Approximate values from a learned model for real and hypothetical materials (not simulated directly).

When Sr2Se4NiAs3 [P-4m2] is calculated with ML-r²SCAN, the density of states at the Fermi level with spin-orbit coupling is 0.335 per eV per atom.
When Cr4ZnZr [C2/m] is calculated with ML-r²SCAN, the density of states at the Fermi level with spin-orbit coupling is 0.491 per eV per atom.
When LuAg2Ta [P21/c] is calculated with ML-r²SCAN, the density of states at the Fermi level with spin-orbit coupling is 0.566 per eV per atom.
We ran ML-r²SCAN on Pd5Pt4Au4 [I4/m] and found that its density of states at the Fermi level with spin-orbit coupling is 1.09 per eV per atom.
We ran ML-r²SCAN on SrMo [Pnma] and found that its density of states at the Fermi level with spin-orbit coupling is 0.625 per eV per atom.
We ran ML-r²SCAN on SnPd2Ti2Sb [R3m] and found that its density of states at the Fermi level with spin-orbit coupling is 0.529 per eV per atom.
When CoNi2Mg [Pmmn] is calculated with ML-r²SCAN, the density of states at the Fermi level with spin-orbit coupling is 0.69 per eV per atom.
We ran ML-r2SCAN+rVV10 on HfRhBi2 [I4/mmm] and found that its density of states at the Fermi level with spin-orbit coupling is 0.584 per eV per atom.